Estimates, from a fitted model

For each compound: ML-estimated highest optical phonon frequency [cm⁻¹]; ML-estimated shear modulus [GPa]; ML-estimated energy of formation [eV per atom]; ML-estimated total thermal conductivity [W/(m K)]; ML-estimated Debye θ [kelvins]
BCrF6 | 1046 25.4 -3.0 3.55 392
Ca2MgWS1.2O4.8 | 800 57 -2.7 2.45 424
zinc cadmium selenide (Zn0.85Cd0.15Se) | 230 25.8 -0.8 4.00 254
HNbGe2.7Si0.3O9 | 1653 35.5 -2.1 2.49 416
europium samarium oxide (Eu0.97Sm0.03O0.96) | 234 57 -3.2 2.37 340
BaSbS3 | 363 16.4 -1.2 0.78 208
K2NaIn0.99Ce0.01F6 | 529 22.5 -3.0 2.34 337
Rb3SbO4 | 686 13.2 -1.8 1.49 214